Estimated by a model fitted to DFT

fluorite CaF2, complex of Al substituting for Ca and B replacing a Ca atom; estimated HSE06 (remark: shallow levels aren't counted); +2/0 ionization level above the VBM: 7.01 eV
wurtzite AlN, Mn_i defect next to the H interstitial; ML-estimated HSE06; energy lowering upon pairing, H_i(-1) + Mn_i(+1) → H_i–Mn_i(0): 1.5 eV
Si-I, Cr_i defect with an interstitial Fe atom as its nearest neighbour; ML-estimated HSE06; fixed-charge binding energy for Cr_i(+1) + Fe_i(+1) → Cr_i–Fe_i(+2): 0.14 eV
wurtzite GaN, complex of Ba on the Ga site and a Fe_Ga substitution; surrogate HSE06 (remark: shallow levels aren't counted); +1/0 level relative to the VBM: 0.53 eV
bulk 2H-MoS2, Hf on Mo's site next to Mn on Mo's site; surrogate HSE06 (remark: shallow levels aren't counted); ε(-1/-2) above the valence band maximum: 1.23 eV
Al2O3 [R-3c], +2 state of Mn in interstitial configuration, corundum; ML-predicted r2SCAN; migration barrier: 3.5 eV
rock-salt MgO, Al_Mg-Mn_i pair; estimated HSE06 (remark: shallow levels aren't counted); (+1/0) level measured from the valence band maximum: 5.63 eV
ZrO2 [P21/c], Mo migration by the vacancy mechanism, monoclinic, on Zr's site, paired with a vacancy of Zr, charge -2; ML-estimated r2SCAN; migration barrier: 3.1 eV
wurtzite BeO, Si on Be's site next to interstitial Co; estimated HSE06 (remark: shallow levels aren't counted); transition level for 0/-1 relative to the VBM: 7.21 eV
monoclinic HfO2 [P21/c], Ca on Hf's site next to interstitial vanadium (V, which isn't a vacancy); ML-predicted DFT-HSE06 (remark: shallow levels aren't counted); (1+/0) CTL above the VBM: 3 eV
LaAlO3 [R-3c], Au migration by the interstitial mechanism, rhombohedral, charge +2; estimated r2SCAN; migration barrier: 1.85 eV
3C-SiC, Co on C's site next to Ge on Si's site; ML-estimated HSE06; binding energy for Co_C(-1) + Ge_Si(0) → Co_C–Ge_Si(-1): 0.03 eV
ZnTe, Si_int carrying total charge +2, zinc-blende; surrogate r2SCAN; long-range migration barrier: 0.91 eV
hexagonal BN, W atom occupying a B site beside Al replacing a B atom; surrogate HSE06; complex binding energy for total charge +2: 0.37 eV
β-Ga2O3, nearest-neighbour pair of an interstitial Mn atom and the Mn interstitial; estimated HSE06 (remark: shallow levels aren't counted); +2/+1 charge-state transition energy above the VBM: 3.33 eV
ZB GaAs, substitutional F on the As sublattice paired with Na at a Ga site; ML-estimated HSE06; energy gain upon F_As(+2) + Na_Ga(-2) → F_As–Na_Ga(0): 2.56 eV
anatase (TiO2), As replacing an O atom beside Al on the Ti site; ML-predicted HSE06; complex binding energy with E_F at the host's own trapped hole's level: 1.36 eV
zircon (ZrSiO4), Na on Si's site next to P on O's site; ML-predicted HSE06; binding energy (positive if they attract) (Fermi level at mid-gap): 2.34 eV
In2O3, O-site C with an adjacent O vacancy with charge 0, bixbyite; ML-predicted r2SCAN; hopping barrier for long-range diffusion: 1.96 eV
ZnSe, -1 state of Au on interstitial sites, zinc-blende; ML-r2SCAN; migration enthalpy: 0.75 eV
rhombohedral LiTaO3, Te(O) diffusing via V(O) carrying total charge 0; estimated r2SCAN; kinetic barrier to long-range diffusion: 3.45 eV
NiSi2 [Fm-3m], vacancy-mediated Al diffusion, fluorite-type, on Si's site, paired with a vacancy of Si; ML-predicted r2SCAN; migration enthalpy: 1.77 eV
wurtzite ZnO, beryllium at a zinc site paired with sulfur substituting for oxygen; ML-HSE06; stabilization energy of the pair in Be_Zn(0) + S_O(0) → Be_Zn–S_O(0): 0.25 eV
hexagonal La2O3, complex of a Te atom occupying an O site and a C_i interstitial; estimated HSE06 (remark: shallow levels aren't counted); ε(+4/+2) − E_V: 2.87 eV